# A fitted model's guesses for real and hypothetical materials

ML-r²SCAN run on FeIrRh4In2 (P4/mmm, #123) finished: density of states at the Fermi level = 0.594 per eV per atom